Estimated by a model fitted to DFT

Calculations on an O interstitial beside Y substituting for Hf in monoclinic HfO2 with surrogate HSE06 (remark: shallow levels aren't counted) yield a position of the 0/-1 level above the VBM of 1.21 eV.

With estimated HSE06, we obtain for Li on Al's site next to Zn on Al's site in corundum (Al2O3) (remark: shallow levels aren't counted) a -2/-3 level, VBM-referenced of 2.34 eV.

With ML-predicted HSE06, we obtain for tungsten replacing a zirconium atom beside calcium in place of one zirconium atom in monoclinic ZrO2 (P21/c) (remark: shallow levels aren't counted) a location of ε(+2/0) above the valence band edge of 0.88 eV.

Calculations on a nearest-neighbor pair of In substituting for Al and a Ge_Al substitution in wurtzite AlN with ML-predicted HSE06 (remark: shallow levels aren't counted) yield a +1/-1 thermodynamic level (from VBM) of 4.68 eV.

Calculations on the Ti_Si substitutional defect paired with S at a site normally held by N at nearest-neighbour distance in beta-Si3N4 with ML-estimated HSE06 (remark: shallow levels aren't counted) yield a 0/-1 charge-state transition energy above the VBM of 4.41 eV.

With ML-estimated HSE06, we obtain for a nearest-neighbor pair of a copper atom at an interstitial site and germanium substituting for silicon in 4H-SiC (remark: shallow levels aren't counted) a ε(+1/-1) − E_V of 2.7 eV.

With surrogate HSE06, we obtain for As on O's site next to C on O's site in quartz-type GeO2 (remark: shallow levels aren't counted) a transition level for +4/+3 relative to the VBM of 0.16 eV.

With surrogate HSE06, we obtain for Al on Hf's site next to Re on Hf's site in Hf0.5Zr0.5O2 in hafnia's polar orthorhombic form, with Hf and Zr in alternate (001) planes (remark: shallow levels aren't counted) an energy of the +2/+1 transition above the valence band top of 2.61 eV.

With surrogate HSE06, we obtain for the Al-on-B substitution paired with F on the N sublattice at nearest-neighbour distance in hexagonal BN (remark: shallow levels aren't counted) a transition level above valence band (+1/0) of 2.59 eV.

With ML-estimated HSE06, we obtain for the As_O-Ti_Zn complex in wurtzite ZnO (remark: shallow levels aren't counted) a +2/+1 ionization level above the VBM of 0.44 eV.

Calculations on tungsten in place of one indium atom beside phosphorus in place of one oxygen atom in crystalline InGaZnO4, with Ga and Zn ordered in rows with ML-estimated HSE06 (remark: shallow levels aren't counted) yield a location of ε(+8/+6) above the valence band edge of 0.57 eV.

Calculations on a nearest-neighbor pair of a Na atom occupying a Ce site and F in place of one O atom in cubic CeO2 with surrogate HSE06 (remark: shallow levels aren't counted) yield a 0/-2 ionization level above the VBM of 1.23 eV.

Calculations on the Cu_i-Li_i pair in diamond cubic Si (Fd-3m) with ML-estimated HSE06 (remark: shallow levels aren't counted) yield a +1/0 level relative to the VBM of 0.93 eV.

Calculations on W on the Ga sublattice paired with a single N interstitial at nearest-neighbour distance in wurtzite GaN with ML-HSE06 (remark: shallow levels aren't counted) yield a position of the +3/+2 level above the VBM of 0.34 eV.

With surrogate HSE06, we obtain for a complex of Sn in place of one Si atom and substitutional Te on the O sublattice in α-quartz SiO2 (P3221) (remark: shallow levels aren't counted) a thermodynamic charge transition level (+3/+2) from the valence band of 0.54 eV.

With ML-predicted HSE06, we obtain for a Ni_i interstitial beside C in place of one O atom in Si2N2O (Cmc21) (remark: shallow levels aren't counted) a transition level above valence band (0/-1) of 3.46 eV.